Rough figures, taken from calculations and perturbed at random.

If approximate r²SCAN is used for N in place of As at the interface of In0.5Al0.5As on In0.5Ga0.5As(001) (1.44×10¹⁴ per cm²), the resulting shift in band alignment of In0.5Al0.5As with respect to In0.5Ga0.5As is 0.0 eV.
The shift in band alignment of In0.25Ga0.75As with respect to GaAs for interfacial B occupying Ga or In lattice sites in the In0.25Ga0.75As/GaAs(001) heterostructure (1.56 x 10^14 cm^-2), according to approximate r²SCAN, is about -0.02 eV.
The table lists the approximate HSE06 change in the band offsets of Si relative to Si0.75Ge0.25 for the Si-on-Si0.75Ge0.25(001) heterojunction with Sn incorporated on an interfacial Ge or Si lattice site (1.66 x 10^14 cm^-2) (remark: the alloy is an ordered stand-in) as 0.0 eV.
Approximate r²SCAN shift in band alignment of In0.5Al0.5As with respect to InP for interfacial Sb occupying As or P lattice sites in the In0.5Al0.5As/InP(001) heterostructure (1.43 x 10^14 cm^-2): -0.04 eV.
The entry for substitutional Sb on the As site at the Al0.25Ga0.75As/GaAs(001) interface (1.56 x 10^14 cm^-2) records the approximate r²SCAN shift in band alignment of Al0.25Ga0.75As with respect to GaAs as about -0.01 eV.
